Estimates, from a fitted model

# ML-estimated band-gap energy [eV]; ML-estimated highest zone-centre phonon frequency [cm-1]; ML-estimated total thermal conductivity [W/(m K)]; ML-estimated static relative permittivity; ML-estimated bulk modulus [GPa]
DyNd3S6, 2.29 330 1.4 19.8 80
Ba3P2Se9, 2.27 450 0.8 11.1 27
AgYS2, 2.59 300 1.2 14.1 61
Ga0.75In0.25Te, 0.86 250 1.4 17.7 27
K0.7Na1.3NiGe2O6, 3.58 910 2.1 7.4 73
Cc SiAg2Ga2Se6, 2.30 430 0.50 10.1 42
Pm-3m Cu3S0.51N0.49O0.396, 1.51 670 1.8 13.7 100
CsBi5S8, 1.01 310 0.59 57 32
NaIn2S4Cu, 1.76 340 2.0 10.5 51
InSmZn2Te5, 1.11 210 0.8 15.7 35
CuAs2, 0.99 270 13 18.4 80
Cs2Ga0.02Sn0.98I5.97, 1.24 170 0.43 8.0 10
NbTlSe2O7, 3.64 910 1.2 32.5 33
HgEuSiSe4, 2.16 400 0.78 13.3 37
AlRbCl4, 7.31 490 0.77 4.61 11
Pnma Cs0.9Rb0.1PbI3, 1.87 120 0.24 17.2 12
RbSnBr2F, 2.97 320 0.50 15.2 15
Sn2Sr5P6, 1.00 330 1.5 14.9 51
MgCs2Ge5O12, 4.78 970 2.0 8.7 76
Al0.48Ga1.4308Sr0.0292In0.06O3, 5.27 820 5.5 11.4 180
MgGa2Te4, 1.80 260 2.1 10.7 30
Ag1.7Bi0.3O, 1.33 500 0.71 14.4 63
Ce0.01Lu0.99PO4, 8.74 1100 9 8.2 170
mercury monohydride, 2.42 1000 10 15.3 21
Zr2SeN2, 2.52 600 10 21.9 160
CdO0.33Se0.67, 1.52 400 3.0 10.8 64
V4KH11Se16, 1.45 1800 1.4 8.6 15
ScAgSnS3, 1.36 320 0.79 32.0 57
Cd2Al4Ge5O18, 5.28 980 3.1 6.7 100
GaAgGe2.55Sn0.45Se8, 1.95 330 0.60 11.3 32
Mg3K2P4O12F4, 8.06 1200 1.9 6.0 55
TmLiSe2, 2.86 240 2.5 15.7 45